formula  functional  remark  Young's modulus [GPa]
amorphous Al<sub>2</sub>O<sub>3</sub>-Sc<sub>2</sub>O<sub>3</sub>-HfO<sub>2</sub> (molar ratio 55.2:35.2:9.5)  ML-r²SCAN+rVV10  a learned potential made the glass  144
amorphous Sr<sub>0.86</sub>Al<sub>0.14</sub>O<sub>0.54</sub>N<sub>0.36</sub>  ML-r²SCAN+rVV10  a learned potential made the glass  51.8